# Predictions of a model fitted to DFT for possibly hypothetical materials (not calculations)

Q: What does ML-r2SCAN+SOC give for Na4Li2W3O12 (P-1)?
A: The valence spin splitting is 0.00 meV.

Q: What does ML-r2SCAN+SOC give for Ba(OH3)(BH4)2 (Pca21, No. 29)?
A: The valence spin splitting is 0.05 meV.

Q: What does ML-r2SCAN+SOC give for La4ScInAg6B4O18 (P-1, No. 2)?
A: The valence spin splitting is 0.00 meV.

Task: estimate the ML-r2SCAN+SOC result for BaCa2CdF8 (Pmmm, No. 47).
Answer: valence spin splitting 0.00 meV

Task: estimate the ML-r2SCAN+SOC result for MgHfN2 (Pnma, No. 62).
Answer: valence spin splitting 0.00 meV

Q: What does ML-r2SCAN+SOC give for Rb2Na2GeO4 (P-1, No. 2)?
A: The valence spin splitting is 0.00 meV.

Task: estimate the ML-r2SCAN+SOC result for C14H17N3O4 (P-1, No. 2).
Answer: valence spin splitting 0.00 meV

Q: What does ML-r2SCAN+SOC give for Ba2Ag2HfS5 (C2/m, No. 12)?
A: The valence spin splitting is 0.00 meV.

Task: estimate the ML-r2SCAN+SOC result for Ca3(BO3)Fe (P63/mmc, No. 194).
Answer: valence spin splitting 0.00 meV

Q: What does ML-r2SCAN+SOC give for KGa(SO4)2 (C2/m)?
A: The valence spin splitting is 0.00 meV.

Task: estimate the ML-r2SCAN+SOC result for Cd2HfTiGe2O10 (P-1).
Answer: valence spin splitting 0.00 meV

Task: estimate the ML-r2SCAN+SOC result for SnNb2O7 (P21/c, No. 14).
Answer: valence spin splitting 0.00 meV

Task: estimate the ML-r2SCAN+SOC result for Gd12TiO20 (Cm, No. 8).
Answer: valence spin splitting 2.81 meV

Task: estimate the ML-r2SCAN+SOC result for K3Y2BiS6 (C2/m, No. 12).
Answer: valence spin splitting 0.00 meV

Q: What does ML-r2SCAN+SOC give for C6H3BrF5N (P-1, No. 2)?
A: The valence spin splitting is 0.00 meV.

Q: What does ML-r2SCAN+SOC give for Ra2MgWO6 (Fm-3m, No. 225)?
A: The valence spin splitting is 0.00 meV.

Q: What does ML-r2SCAN+SOC give for Ba3Ge6SbF21 (R3)?
A: The valence spin splitting is 1.06 meV.

Q: What does ML-r2SCAN+SOC give for Rb12BrCl3F8 (Pcca)?
A: The valence spin splitting is 0.00 meV.

Task: estimate the ML-r2SCAN+SOC result for PtSbBr2 (P21/m).
Answer: valence spin splitting 0.00 meV

Task: estimate the ML-r2SCAN+SOC result for Ba2B4Sb13 (P21/c, No. 14).
Answer: valence spin splitting 0.00 meV

Task: estimate the ML-r2SCAN+SOC result for ordered Ba0.5Ca0.5O (R-3m, No. 166).
Answer: valence spin splitting 0.00 meV

Task: estimate the ML-r2SCAN+SOC result for Ca3O2At2 (C2/m).
Answer: valence spin splitting 0.00 meV

Task: estimate the ML-r2SCAN+SOC result for ZnGa2Te2S2 (P1).
Answer: valence spin splitting 12.82 meV

Task: estimate the ML-r2SCAN+SOC result for Sr2LaTaO6 (P21/c, No. 14).
Answer: valence spin splitting 0.00 meV

Q: What does ML-r2SCAN+SOC give for Sc2MoO6 (P321, No. 150)?
A: The valence spin splitting is 3.80 meV.

Q: What does ML-r2SCAN+SOC give for Al3CdFe2As3S3 (P-3)?
A: The valence spin splitting is 0.00 meV.

Q: What does ML-r2SCAN+SOC give for BaSr2F8 (Cm, No. 8)?
A: The valence spin splitting is 0.74 meV.

Q: What does ML-r2SCAN+SOC give for CsPF6 (R-3m)?
A: The valence spin splitting is 0.00 meV.

Task: estimate the ML-r2SCAN+SOC result for Tl2UO2Cl4 (P21/c, No. 14).
Answer: valence spin splitting 0.00 meV

Task: estimate the ML-r2SCAN+SOC result for LiTaPtZn (F-43m, No. 216).
Answer: valence spin splitting 57.86 meV

Q: What does ML-r2SCAN+SOC give for LiVO3 (C2/c)?
A: The valence spin splitting is 0.00 meV.

Task: estimate the ML-r2SCAN+SOC result for BaTaO(IO3)5 (R3, No. 146).
Answer: valence spin splitting 1.94 meV